Surrogate-model predictions

crystal	symmetry	system	functional	remark	result
3C-SiC	F-43m	Al on C's site next to Sb on C's site	ML-predicted HSE06	shallow levels aren't counted	transition level below conduction band (+2/+1) 1.46 eV
alpha-quartz SiO2	P3221	Si–Li complex (Si_i–Li_i)	ML-HSE06	shallow levels aren't counted	transition level above valence band (+3/+1) 3.23 eV
HfO2	Pca21	Ca on Hf's site next to Lu on Hf's site	ML-predicted HSE06	-	binding energy (positive if they attract) (Ca_Hf(0) + Lu_Hf(0) → Ca_Hf–Lu_Hf(0)) 0.66 eV
wurtzite GaN	P63mc	Ca on Ga's site next to Sc on Ga's site	estimated HSE06	-	binding energy (positive if they attract) (Fermi level at mid-gap) 0 eV
bixbyite In2O3	Ia-3	vacancy–C complex (V_In–C_O)	ML-predicted HSE06	-	binding energy (positive if they attract) (Fermi level at the host's own trapped hole's level) 3.1 eV
alpha-Al2O3	R-3c	Zr–Be complex (Zr_Al–Be_Al)	ML-predicted HSE06	-	binding energy (positive if they attract) (between neutral defects) 5.77 eV
β-Ga2O3	C2/m	He interstitial migration, neutral charge state	ML-r²SCAN	-	migration barrier 0.56 eV
zinc-blende AlAs	F-43m	F on As's site next to Si on Al's site	ML-estimated HSE06	-	binding energy (positive if they attract) (Fermi level at mid-gap) 0.64 eV
monoclinic InGaZnO4	P2/m	Mn–F complex (Mn_i–F_O), an ordered alloy	ML-estimated HSE06	-	binding energy (positive if they attract) (F_O(+1) + Mn_i(+2) → F_O–Mn_i(+3)) -0.83 eV
monoclinic ZrO2	P21/c	Ni–Na complex (Ni_i–Na_Zr)	estimated HSE06	shallow levels aren't counted	transition level above valence band (-2/-3) 3.92 eV
zinc-blende GaAs	-	vacancy–Cl complex (V_As–Cl_As)	ML-HSE06	-	binding energy (positive if they attract) (Cl_As(+1) + v_As(-1) → Cl_As–v_As(0)) 0.97 eV
alpha-quartz GeO2	P3121	Si on Ge's site next to Zr on Ge's site	surrogate HSE06	-	binding energy (positive if they attract) (Si_Ge(0) + Zr_Ge(+1) → Si_Ge–Zr_Ge(+1)) 0.25 eV
rhombohedral perovskite LaAlO3	-	Si–B complex (Si_La–B_Al)	ML-predicted HSE06	shallow levels aren't counted	transition level above valence band (+2/+1) 0.6 eV
zinc-blende InP	F-43m	S interstitial migration, 2+ charge state	ML-estimated HSE06	-	migration barrier 1.35 eV